Properties predicted by machine learning for materials that may not exist (not first-principles results):

With ML-HSE, we obtain for AcCoO₆Ru [P312] an estimated bandgap of 1.03 eV.

With ML-r²SCAN, we obtain for CsF₆HgRb [C2] a conduction-band effective mass of 26.7 mₑ.

With ML-r2SCAN+rVV10, we obtain for tetragonal tin monoxide (001) on top of tetragonal AlInP₂(100) [zincblende (110)] (remark: this method failed a lab check) a W_sep of 0.48 J/m^2.

With ML-HSE06 with spin–orbit coupling, we obtain for the AlAs₁₋ₓPₓ (x = 0.125)/In₀.₃₁₂₅Ga₀.₆₈₇₅As₀.₂₅Sb₀.₇₅ heterojunction on a (001) GaAs substrate (remark: this method failed a lab check) a band offset VBM(AlAs₀.₈₇₅P₀.₁₂₅) − VBM(In₀.₃₁₂₅Ga₀.₆₈₇₅As₀.₂₅Sb₀.₇₅) of -1.68 eV.

Calculations on R-3m Y2C(10-14) on Fd-3m ZnCr2O4(110), fit 2 with ML-r2SCAN+rVV10 (remark: this method failed a lab check) yield a W_sep of 3.00 J/m^2.

With ML-r2SCAN+rVV10, we obtain for the Ti-terminated titanium tin carbide (0001)–gold(111) interface (remark: this method failed a lab check) a W_sep of 4.35 J/m^2.

With ML-r²SCAN, we obtain for amorphous Zr73Ni19Ta8 oxide (remark: a learned potential made the glass) a static dielectric constant of 22.5.

Calculations on Ca₄HgO₁₄RaTi₄ [Pmm2] with ML-r2SCAN+rVV10 yield a conduction-band effective mass of 0.83 mₑ.